ML estimates for known or invented materials (not calculations):

Compound & Space group & Case & Method & Result \\
\hline
AlF3 & R-3c & at 300 K & ML-r2SCAN & lattice thermal conductivity without isotope scattering 21 W/(m K) \\
Li$_{2}$ZnZrO$_{4}$ & Pmn2$_{1}$ & temp. 300 K & ML-r2SCAN & lattice thermal conductivity without isotope scattering 10 W/(m K) \\
MgSc$_{2}$O$_{4}$ & Fd$\bar{3}$m & temp. 300 K & ML-r2SCAN+rVV10 & lattice thermal conductivity without isotope scattering 24 W/(m K) \\
Ba$_{2}$ScAg$_{5}$Se$_{6}$ & C2/m & temp. 300 K & ML-r2SCAN+rVV10 & lattice thermal conductivity without isotope scattering 0.5 W/(m K) \\
C11H13BrO2Se & Cc & at 300 K & ML-r2SCAN+rVV10 & lattice thermal conductivity without isotope scattering 1.1 W/(m K) \\
Y$_{3}$LuTe$_{6}$ & C2/m & temperature: 300 & ML-r2SCAN & average lattice thermal conductivity κ$_{L}$ at 300 K without isotope scattering (Boltzmann transport equation, r2SCAN) 2.7 W/(m K) \\
PaSe3 & P21/m & - & ML-r2SCAN+rVV10 & average lattice thermal conductivity κ$_{L}$ at 300 K without isotope scattering (Boltzmann transport equation, r2SCAN) 2.7 W/(m K) \\
Zr$_{2}$Ti$_{7}$Ag$_{2}$GeO$_{21}$ & Cmc2$_{1}$ & - & ML-r2SCAN & average lattice thermal conductivity κ$_{L}$ at 300 K without isotope scattering (Boltzmann transport equation, r2SCAN) 1.5 W/(m K) \\
Sr$_{15}$Bi$_{12}$Pb$_{8}$ & P2$_{1}$/c & - & ML-r2SCAN & average lattice thermal conductivity κ$_{L}$ at 300 K without isotope scattering (Boltzmann transport equation, r2SCAN) 0.5 W/(m K) \\
CaMn$_{2}$W$_{3}$Se$_{3}$S$_{9}$ & Cc & temp. 300 K & ML-r2SCAN+rVV10 & lattice thermal conductivity without isotope scattering 5 W/(m K) \\
CdCoCrO4 & Imma & at 300 K & ML-r2SCAN+U & lattice thermal conductivity without isotope scattering 22 W/(m K) \\
BaCaAg2As2 & P-3m1 & at 300 K & ML-r2SCAN & lattice thermal conductivity without isotope scattering 1.8 W/(m K) \\
CaSnNSeI & Pmmn & temperature: 300 & ML-r2SCAN+rVV10 & average lattice thermal conductivity κ$_{L}$ at 300 K without isotope scattering (Boltzmann transport equation, r2SCAN) 3.0 W/(m K) \\
Cu2ZnSnSe3S & Cm & at 300 K & ML-r2SCAN & lattice thermal conductivity without isotope scattering 7 W/(m K) \\
BTaO$_{4}$ & P2/c & temperature: 300 & ML-r2SCAN & average lattice thermal conductivity κ$_{L}$ at 300 K without isotope scattering (Boltzmann transport equation, r2SCAN) 16 W/(m K) \\
Cu$_{3}$NbTe$_{3}$S & P1 & temp. 300 K & ML-r2SCAN+rVV10 & lattice thermal conductivity without isotope scattering 5 W/(m K) \\